1. MnNaP (space group P6₃mc): ML-r2SCAN+rVV10 highest phonon frequency ω_max 351 cm⁻¹
2. ThS₂(100) (Pnma)/CuGaSe₂(103) (I4̄2d), coincidence cell 4: ML-r2SCAN+rVV10 shortest interatomic distance across the interface 2.20 angstrom
3. Ru₂LaAs₂ (space group I4/mmm): ML-r²SCAN elastic stiffness constant C33 98 GPa
4. Pt₆ScAs₄ (space group P6̄m2): ML-r²SCAN 633 nm reflectance 48.7 %